1. CaZrGe₂O₇ (space group No. 5), Zr_Ge, at the chemical potential limit most favorable to the defect: ML-r²SCAN with HSE06 band edges (remark: further charges may be stable) E_f(q = +1, EF = E_VBM) -0.21 eV
2. ZnGa₂Bi (space group No. 123): ML-DFT (r2SCAN) localized surface plasmon resonance quality factor −ε1/ε2 at 633 nm 1.54
3. LiEuPS₄ (space group No. 11): ML-DFT (r2SCAN) E(VB) − E(VB−1) in the spin channel of the valence-band maximum 0.003 eV
4. Tl₂Ti(BO₃)₂ (space group No. 166): ML-r²SCAN+rVV10 shifted to the HSE06 gap 589 nm refractive index 2.23
5. Mg7Zr (space group I4/mmm): ML-DFT (r2SCAN) reflectivity at 650 nm 67.7 %
6. ordered AlAs₀.₅P₀.₅ (space group No. 115), O_P, at the chemical potential limit most favorable to the defect: ML-r²SCAN with HSE06 band edges (remark: further charges may be stable) E_f(q = +1, EF = E_VBM) 1.32 eV
7. PbZrO₃ (001) on top of La₂GeI₂ (0001): ML-r²SCAN+rVV10 interface dipole potential step ΔV 0.22 eV
8. V₁₈Sb₃Te₈Pt₄Se₁₇ (space group No. 189): ML-r²SCAN+rVV10 solar absorptance of an opaque sample 56.5 %
9. MgCoRh (space group No. 38): ML-r²SCAN+rVV10 unsigned degree of spin polarisation at EF 29.8 %
10. Ta11W5Bi (space group P4/nmm): ML-r²SCAN+rVV10 mass density 17.1 g/cc
11. FeP₄ (space group No. 14), Cl_P, at the chemical potential limit most favorable to the defect: ML-r²SCAN with HSE06 band edges (remark: further charges may be stable) E_f(q = +1, EF = E_VBM) 1.29 eV
12. ordered Mg₀.₂₅Zn₀.₇₅O (space group No. 31): ML-DFT (r2SCAN) spin-orbit-corrected cohesive energy E_coh 4.12 eV atom⁻¹
13. Ba2Fe3HP6Se22 (space group P-1): ML-r²SCAN+U modulus of elasticity 24.5 GPa
14. MnW₂O₈ (space group No. 2): ML-r²SCAN+U+rVV10 shifted to the HSE06 gap estimated absorption threshold measured from the band-gap energy 0.197 eV
15. Y₅RhS₄ (space group No. 12): ML-DFT (r2SCAN) bulk modulus divided by modulus of rigidity 1.76
16. InAs (110) on top of BaMg₂Bi₂ (0001): ML-r²SCAN+rVV10 interface dipole potential step ΔV 0.83 eV